Surrogate-model predictions

Compound	Space group	Case	Functional	Result
wurtzite BeO	-	single Y atom replacing Be and substitutional P on the O site side by side	surrogate HSE06	binding energy associated with P_O(0) + Y_Be(+1) → P_O–Y_Be(+1) 0.84 eV
alpha-Al2O3	R-3c	Si at a site normally held by O in the first coordination shell of Sr at a site normally held by Al	estimated HSE06	binding energy (attraction positive) for Si_O(+4) + Sr_Al(-1) → Si_O–Sr_Al(+3) 3.84 eV
quartz (SiO2)	P3221	C in place of one Si atom next to Cd on the Si site	ML-predicted HSE06	fixed-charge binding energy (q = -2) 0.89 eV
monoclinic HfO2	-	complex of C in place of one Hf atom and Ca substituting for Hf	estimated HSE06	binding energy for all-neutral constituents 1.67 eV
beta-Ga2O3	-	interstitial Na and a single Mo atom replacing Ga side by side	estimated HSE06	binding energy (positive if they attract) (Mo_Ga(+2) + Na_i(+1) → Mo_Ga–Na_i(+3)) -0.7 eV
bixbyite In2O3	-	substitutional Li on the In site paired with a single P atom replacing O at nearest-neighbour distance	ML-predicted HSE06	binding energy (positive if they attract) (Li_In(-2) + P_O(+5) → Li_In–P_O(+3)) 4.92 eV
alpha-GaN	-	substitutional yttrium on the gallium sublattice beside a S_N substitution	surrogate HSE06	pair binding energy at total charge +1 -0.15 eV
rutile SnO2	P42/mnm	Nb on Sn's site next to P on O's site	ML-HSE06	binding energy in the neutral charge state 1.35 eV